ML estimates for possibly hypothetical materials (not simulated directly).

According to ML-r2SCAN on a learned potential's paths, vacancy-mediated silicon self-diffusion in Sc7NbSi14Sn2 (C2) (path: the easiest) has an activation barrier for hopping of 0.65 eV. At the ML-r²SCAN level, V_O^0 in NaIn5Hf2(BO3)8 (P63/m) (O-rich chemical potentials) shows a defect formation enthalpy ΔH_f of 5.58 eV. At the ML-r2SCAN+rVV10 with HSE06 band edges level, a P63/mmc PtSn(10-11)/Fm-3m MgO(100) Schottky contact (remark: this method failed a lab check) shows a Schottky barrier to the conduction band of 3.71 eV. According to ML-r2SCAN+rVV10, AgMg(110) in contact with rock salt-structured MgO(001) (remark: this method failed a lab check) has a W_sep of 0.58 J m-2.